Ga<sub>8</sub>P<sub>7</sub>N in F-43m, no. 216 | ML-DFT-r2SCAN | vibrational free energy F<sub>vib</sub> at T = 200 K: 33.0 meV/atom
Sr6Mg3Cu2Sn9Pt22 in R3m | ML-DFT-r2SCAN | free-carrier plasma energy without interband screening: 3.33 eV
UNiSn5 in P4/mmm | ML-DFT-r2SCAN | largest on-site spin moment (sphere-integrated): 2.51 μB
MoDyO<sub>4</sub>Cl in C2/m, no. 12, at 300 K | ML-DFT-r2SCAN | four-phonon percentage of the total scattering rate of heat-carrying phonons: 20.9